A fitted model's guesses for real and hypothetical materials (not first-principles results).

orthorhombic Rb2Ni3Se4 (rubidium nickel selenide) in Fmmm, absolute temperature 300 K; ML-r²SCAN+rVV10; lattice thermal conductivity κ_pure of isotopically pure material 2.14 W m⁻¹ K⁻¹
orthorhombic MgHgSn2As4 (magnesium mercury tin arsenide) in Fmm2, (100) slab; ML-r²SCAN+rVV10; surface formation energy 0.67 J m-2
Mg2NiRhZn2 in P-6m2; ML-r²SCAN+rVV10; predicted bandgap 0.00 eV
LaRh2 on an AlN (000-1) substrate; ML-r²SCAN with HSE06 band edges (remark: this method failed a lab check); n-type Schottky barrier 2.63 eV
bcc Li (100) grown on orthorhombic ZrSi (001); ML-r²SCAN+rVV10 (remark: this method failed a lab check); W_sep 1.72 J m-2
junction between β-Al1.25In0.5Ga0.25O3 and β-Al0.25In0.25Ga1.5O3, coherently strained to (−201)-oriented β-Al1.5Ga0.5O3; an ML model of a dielectric-dependent hybrid+SOC (remark: this method failed a lab check); VBO (first layer relative to the second layer) 0.00 eV
rhombohedral Ga2AsP in R3m, Na_Ga center, under the most favorable growth conditions for the defect; ML-r²SCAN with HSE06 band edges (remark: further charges may be stable); formation energy with the Fermi level at midgap 2.07 eV
tetragonal Sr2TiO4 (001) contacted by trigonal Ta2C (0001); ML-r²SCAN+rVV10 with HSE06 band edges (remark: this method failed a lab check); n-type Schottky barrier -0.12 eV
tetragonal Cu4HfTe4 (copper hafnium telluride) in I-42m, (112) slab; ML-r²SCAN+rVV10; IP 4.90 eV
monolayer GaS on Sn(101); ML-r²SCAN+rVV10 with HSE06 band edges (remark: this method failed a lab check); n-type Schottky barrier 0.62 eV
Al0.1875Ga0.8125Sb/Al0.125Ga0.875Sb on GaSb(001); ML-HSE06+SOC (remark: this method failed a lab check); VBO (first layer relative to the second layer) -0.03 eV
melt-quenched amorphous Se43In32Te25; ML-r²SCAN+rVV10 (remark: a learned potential made the glass); formation energy per atom -0.39 eV per atom
GaS monolayer/Mo (110) interface; ML-r²SCAN+rVV10; unrelaxed interfacial cleavage energy 1.44 J m-2
Ta2MoPb in P4/nmm; ML-r2SCAN meta-GGA; predicted bandgap 0.00 eV
rhombohedral RhTi15S32 (rhodium titanium sulfide) in R3m, (11-20) slab; ML-r2SCAN meta-GGA; surface formation energy 0.48 J m-2
P-3m1 MgBr2(0001) on Fm-3m LuN(100); ML-r²SCAN+rVV10 (remark: this method failed a lab check); W_sep 0.30 J m-2
monoclinic Ca2(PO4)I in P21/c; ML-r2SCAN meta-GGA; bulk modulus 48.0 GPa
interface between OsIr and a-ZrO2; ML-r2SCAN meta-GGA (remark: a learned potential made the glass; this method failed a lab check); metal gate effective work function 4.65 eV
melt-quenched amorphous SiO2-Al2O3-TiO2 (17.6 mol% Al2O3 and 14.1 mol% TiO2, balance SiO2); ML-r2SCAN meta-GGA (remark: a learned potential made the glass); formation energy per atom -2.98 eV per atom
AuZn on a CdTe (001) substrate; ML-r2SCAN meta-GGA; specific interfacial energy 0.59 J m-2
orthorhombic MgCaGa4O8 (magnesium calcium gallium oxide) in Imm2; ML-GW (G0W0 from r²SCAN); predicted bandgap 5.26 eV
Na2Cu3AgAs3O12 in Fm-3; ML-r2SCAN meta-GGA; average electron effective mass 6.7 m_0
monoclinic Na2Er2B2SO10 in P21/c; ML-r2SCAN meta-GGA; heat of formation -2.75 eV per atom
monoclinic Pb2In2S5 (lead indium sulfide) in P2; ML-r2SCAN meta-GGA; effective mass of holes 0.86 m_0
monoclinic Ac3Re4C8N6 in Cm; ML-r2SCAN meta-GGA; bulk modulus 161 GPa
SiC (110) (F-43m) grown on orthorhombic Al2TiO5 (010); ML-r²SCAN+rVV10 (remark: this method failed a lab check); W_sep 1.82 J m-2
junction between InGaAs (In fraction 0.125) and Al0.4375Ga0.5625As0.5625Sb0.4375, coherently strained to (110)-oriented In0.25Al0.0625Ga0.6875As; ML-HSE06+SOC (remark: this method failed a lab check); VBO (first layer relative to the second layer) -0.25 eV
kesterite Cu2BeSnS4; ML-r2SCAN meta-GGA; predicted bandgap 0.83 eV
junction between GaAs and Zn0.75Mg0.25S0.25Se0.75, coherently strained to (001)-oriented GaAs; ML-HSE06+SOC (remark: this method failed a lab check); VBO (first layer relative to the second layer) 1.24 eV
monoclinic CuGaI2Br2 in C2; ML-HSE06 hybrid DFT; predicted bandgap 3.10 eV
orthorhombic Na2SbAsO6 in Imma, (011) slab; an ML model of the study of adsorption in HSE06+D4 (starting from r²SCAN's structures); energy change on hydrogen adsorption using the HSE06 hybrid functional with Grimme's D4 dispersion -1.30 eV
bilayer GeLu2Te4; ML-r²SCAN+rVV10 (remark: this method failed a lab check); work of separation W_sep 0.297 J m-2